README: all listed values are machine-learned estimates of what the stated method would give and should not be cited as calculations or measurements. Some random noise has been added.

The predicted solute segregation energy (energy with the dopant at its preferred interface site less that with it in the semiconductor) for Mg at a site normally held by Si at the interface of Si(001) with an overlayer of Pt3Ga (remark: an idealized interface), using ML-estimated r2SCAN, is about -3.6 eV.
Based on ML-estimated r2SCAN, the bulk-to-interface transfer energy (dopant energy at the best interface site minus that in the semiconductor) for Ru at an interstitial site at an interface site in the LaGa2/Si(110) stack (remark: an idealized interface) is estimated at -2.3 eV.
The table lists the ML-estimated r2SCAN segregation energy for In at a site normally held by Si at the Pt2Sn3/Si(110) interface (remark: an idealized interface) as -1.4 eV.
Next is one S atom in an interstitial position sitting between the Pt2Si film and the SiGe(001) surface (remark: an idealized interface), where ML-estimated r2SCAN puts the interface segregation energy (referenced to the dopant inside the semiconductor, negative if the best interface site attracts it) at about -2.8 eV.
Here the solute segregation energy (energy with the dopant at its preferred interface site less that with it in the semiconductor) for an extra B atom between lattice sites at the V3Ir/Si(001) interface (remark: an idealized interface) is given by ML-estimated r2SCAN as -4.0 eV.
The ML-estimated r2SCAN number for the bulk-to-interface segregation energy of a single O interstitial placed at the Ti-on-Si(001) interface (remark: an idealized interface) is -0.37 eV.
Turning to an extra C atom between lattice sites at the buried interface of amorphous HfO2-covered Ge(001) (remark: an idealized interface; a learned potential made the glass), the ML-estimated r2SCAN segregation energy (minimum dopant energy over interface sites minus its energy within the semiconductor) amounts to -1.2 eV.
The ML-estimated r2SCAN number for the segregation energy (energy change on moving the dopant from inside the semiconductor to its most stable interface site) of Se substituting for Si at the interface of Si(001) with an overlayer of amorphous HfTiO4 (remark: an idealized interface; a learned potential made the glass) is -1.4 eV.
Density functional theory with ML-estimated r2SCAN puts the interfacial dopant segregation energy for the GdSi/Si(110) heterointerface hosting an interstitial W atom (remark: an idealized interface) at -4.0 eV.
Turning to In on a host lattice site at the junction of Zr2Cu and Si(111) (remark: an idealized interface), the ML-estimated r2SCAN segregation energy (minimum dopant energy over interface sites minus its energy within the semiconductor) amounts to about -1.4 eV.
